Rough figures, taken from calculations and perturbed at random.

Within approximate HSE06, the pairing energy (neutral pair from neutral constituents, positive = bound) for C on S's site next to N on S's site in 2H-WS2 (P63/mmc) comes to 0.44 eV.
Entry for Ca3SiO(100)/TlSbTe2(10-14): approximate r²SCAN+rVV10 with HSE06 band edges conduction-band edge of Ca3SiO above that of TlSbTe2 = about 1.22 eV.
The approximate r²SCAN functional places the dopant energy at the interface relative to that in bulk GaAs for tellurium substituted for arsenic at the interface of Al0.25Ga0.75As grown on GaAs(001) (sheet concentration of 0.78×10¹⁴ atoms/cm²) at about 0.06 eV.
The valence-band edge of AlP above that of In0.3125Al0.6875P obtained with approximate HSE06 with spin–orbit coupling for the AlP/Al0.6875In0.3125P heterojunction, strained to AlP (110) is -0.55 eV.
Based on approximate PBE0, the pairing energy ((C_O–C_O)^•••• formed from C_O^• + C_O^•••, positive = bound) for a defect pair of carbon replacing oxygen and carbon replacing oxygen in monoclinic zirconium(IV) oxide (remark: a level of C_O–C_O may be missing) is estimated at 4.7 eV.
The approximate HSE06 data give the (2+/+) charge transition level below the CBM for strontium replacing hafnium in baddeleyite-type hafnium(IV) oxide (remark: the host may rearrange around Sr_Hf(+2); the host may rearrange around Sr_Hf(+1)) as about 5.1 eV.
